Surrogate-model predictions

* Hf$_5$Si$_3$(0001) [P6$_3$/mcm]/potassium oxide (111) [Fm$\bar{3}$m] interface: estimated r²SCAN+rVV10 (remark: this method failed a lab check: work of separation) work of separation 2.2 J m-2
* Pca21 PtGeSe(010) on Fm-3m Cs2GeF6(110): estimated r²SCAN+rVV10 work of separation 0.2 J m-2